compound, symmetry, system, theory, remark, result
tetragonal Mn2AlW6O21, P4/mmm, -, ML-r²SCAN+U, -, spontaneous magnetization 0.01 T
monoclinic CaAlGa, P2_1/c, -, ML-r2SCAN, -, free-carrier plasma energy without interband screening 2.9 eV
FeSiCuGa, F-43m, -, ML-r2SCAN, -, optical reflectivity R at 550 nm 53 %
orthorhombic SrPdO3, Pnma, -, ML-r2SCAN, -, elastic modulus c66 63 GPa
orthorhombic Sr2Ge3, Cmcm, -, ML-r2SCAN, -, DOS at the Fermi level 0.41 per eV per atom
Sr3LaGe3Te8, R-3m, -, ML-r²SCAN+rVV10, -, calculated density 5.3 g/cm³
YRhPt, Cmcm, -, ML-r2SCAN, -, imaginary part of the dielectric constant due to interband transitions at 2 eV 23
tetragonal CrV5S, P4/mmm, -, ML-r2SCAN, -, largest on-site spin moment (sphere-integrated) 1.3 μB
PdCu, P63/mmc, -, ML-r2SCAN, -, optical reflectivity R at 650 nm 64 %
tetragonal LaYMn4Si4, P4/mmm, -, ML-r2SCAN, -, B 94 GPa
tetragonal Sc2Ni3IrSn4, P-4m2, -, ML-r2SCAN, -, imaginary part of the dielectric constant at a wavelength of 633 nm 18
rhombohedral Ta2Ti4Nb3Pt, R-3, -, ML-r2SCAN, -, Debye temperature 281 K
monoclinic Cs2Ga4Te3, C2/m, "V_Cs center, in the growth regime where the defect forms most readily", ML-r²SCAN with HSE06 band edges, further charges may be stable, defect formation energy at the valence band maximum (q = 0) 0.5 eV
monoclinic AgMgInSe3, Cm, -, ML-r²SCAN+rVV10 and r²SCAN, -, Fröhlich polaron coupling constant for holes 1.1
orthorhombic Sr14Al7Zn4Ir, Amm2, -, ML-r2SCAN, -, smallest intraband plasma frequency 1.2 eV
orthorhombic CaNiTa4O12, Cmmm, -, ML-PBE0, -, magnetic moment per atom 0.00 μB per atom